Values estimated by a neural network

ML-DD-RSH-CAM run on tetragonal HfZrO4 (space group I4_1md), vacant zirconium site (remark: further charges may be stable) finished: (+1/0) defect level above the top of the valence band = 1.67 eV
ML-r2SCAN run on RbZn4Sb3 (space group P1) finished: high-frequency dielectric constant = 13.8
ML-r2SCAN run on trigonal SrSc2SiO6 (space group P-31c) finished: electron band mass = 3.0 m_0
ML-r²SCAN+rVV10 run on monoclinic In2CaLaSe4 (space group P2/m) finished: shear elastic modulus = 21.8 GPa
ML-r2SCAN run on monoclinic Na8O7 (space group Cm) (remark: without LO-TO splitting) finished: highest optical phonon frequency at Γ = 792 cm⁻¹
ML-r2SCAN run on monoclinic Hf3Ga4Cu6NiPt7 (space group C2/m) finished: E_form = -0.63 eV atom⁻¹
ML-r²SCAN+rVV10 with HSE06 band edges run on cubic LiH(100) contacted by tetragonal WSi2(001) (remark: this method failed a lab check) finished: n-type Schottky barrier height = 1.53 eV
an ML model of the study of adsorption in HSE06 (starting from r²SCAN's structures) run on tetragonal Sc2N (space group I4_1/amd), (103) surface finished: adsorption energy E_ads of O at the HSE06 level = -3.81 eV